Estimated by a model fitted to DFT

| compound | method | work of separation [J/m²] |
|---|---|---|
| Fm-3m CaSe(100) on R-3m TlBiS2(10-14) | ML-estimated r²SCAN+rVV10 | 0.96 |
| orthorhombic ZnGeN2(010) covered by tetragonal WO3(001) | ML-estimated r²SCAN+rVV10 | 0.9 |